| formula | symmetry | case | theory | remark | result |
|---|---|---|---|---|---|
| Y7PIr6Pt2Au8 | No. 35 | - | ML-DFT (r2SCAN) | - | free-carrier plasma frequency 2.92 eV |
| Y4GeSb16Te21 | P63/m | - | ML-DFT (r2SCAN) | - | valence-band hole effective mass 0.43 m0 |
| Cl in Au at 450 K | - | - | ML-DFT (r2SCAN) | - | Gibbs energy of GB segregation -0.56 eV |
| BiAsO3 | No. 34 | - | ML-DFT (r2SCAN) | - | high-frequency dielectric constant ε∞ (r2SCAN) 4.76 |
| Rh2Bi intermetallic | No. 156 | - | ML-DFT (PBEsol) | - | B0 162 GPa |
| Ca3HgMgAs2Se2 | No. 160 | - | ML-DFT (r2SCAN) | - | formation energy -1.46 eV atom⁻¹ |
| CrVO2(OH)2 | No. 30 | point defect Cl(O) | ML-hybrid DFT (HSE06) | further charges may be stable | (0/1-) thermodynamic transition level above the valence band edge 2.60 eV |
| Zn2V2O7(110) covered by V(111) | - | - | ML-r²SCAN+rVV10 | this method failed a lab check | work of separation 3.37 J/m^2 |
| Cs2Se3(110) with a rhombohedral BaTiO3(11-20) overlayer | - | - | ML-r²SCAN+rVV10 with HSE06 band edges | - | valence band offset ΔEv (positive if lower in Cs2Se3) -2.08 eV |
| lithium iron arsenate | No. 62 | - | ML-r²SCAN+U | without LO-TO splitting | highest Γ-point phonon frequency 870 cm^-1 |
| HfIr3/6H-SiC(0001) metal-semiconductor junction | - | - | ML-r²SCAN with HSE06 band edges | this method failed a lab check | n-type SBH 1.18 eV |
| CsSbS2 | C2/c | (001) surface, from the bulk band edges | ML-hybrid DFT (HSE06) | - | VBM depth below vacuum 4.93 eV |
| Cs3MgTa3B6O19 | No. 14 | point defect B(i), in the growth that favours it most | ML-r²SCAN with HSE06 band edges | further charges may be stable | formation energy with the Fermi level at midgap -0.29 eV |
| Tl(0001) on CaO(110) (rock salt structure) | - | - | ML-r²SCAN+rVV10 | this method failed a lab check | work of separation 0.91 J/m^2 |
| glassy hafnium lanthanum silicon oxide (Hf0.51La0.25Si0.24O1.875) | - | - | ML-r²SCAN+rVV10 | a learned potential made the glass | E-modulus 104 GPa |
| LaYCuGe3 | Cmm2 | - | ML-DFT (r2SCAN) | - | formation energy -0.76 eV atom⁻¹ |
| CaSnS2F | P4/nmm | - | ML-r²SCAN+rVV10 | without LO-TO splitting | highest Γ-point phonon frequency 403 cm^-1 |
| glassy yttrium germanium silicon oxide (Y0.46Ge0.38Si0.16O1.77) | - | - | ML-r²SCAN+rVV10 | a learned potential made the glass | density (d) 4.53 g/cm^3 |
| amorphous As33Si14Se53 | - | - | ML-r²SCAN+D3 | a learned potential made the glass | estimated bandgap without tail states 1.88 eV |
| YPt2B2 (yttrium platinum boride) | No. 15 | - | ML-DFT (r2SCAN) | - | B0 179 GPa |
| Y2AuInS4 (yttrium gold indium sulfide) | No. 63 | - | ML-DFT (r2SCAN) | - | electron effective mass 0.60 m0 |
| SrMg3SiN4 | No. 88 | - | ML-r²SCANh | without LO-TO splitting | highest Γ-point phonon frequency 894 cm^-1 |
| amorphous Ti36Ta33Fe31 oxide | - | - | ML-r²SCAN with HSE06's shift | a learned potential made the glass; this method failed a lab check | estimated band gap energy by the Tauc method 4.11 eV |
| WFe14Al | P4/mmm | - | ML-DFT (r2SCAN) | - | free-carrier plasma frequency 3.37 eV |
| Pt9Ag17Sn intermetallic | No. 160 | - | ML-DFT (r2SCAN) | - | estimated band gap 0.00 eV |
| TaCu2 | P63/mmc | (10-11) surface | ML-DFT (r2SCAN) | - | work function Φ 4.37 eV |
| zinc indate | No. 51 | - | ML-hybrid DFT (HSE06) | - | estimated band gap 2.40 eV |
| La2ScB6N9 | Ibam | - | ML-hybrid DFT (HSE06) | - | high-frequency dielectric constant 5.01 |
| ScSe/AlAs(001) metal-semiconductor junction | - | - | ML-r²SCAN with HSE06 band edges | this method failed a lab check | n-type SBH 0.98 eV |
| amorphous Al79Si14K7 oxide | - | - | ML-DFT (r2SCAN) | a learned potential made the glass | static relative permittivity εr 7.5 |
| amorphous Hf0.8Nb0.2O1.8N0.2 on monolayer MoS2 | - | - | ML-r²SCAN with hybrid band edges | a learned potential made the glass; this method failed a lab check | CBO (barrier for electrons) 1.45 eV |
| AlGa2Se3 (aluminum gallium selenide) | No. 12 | (20-1) surface | ML-DFT (r2SCAN) | - | VBM depth below vacuum 5.71 eV |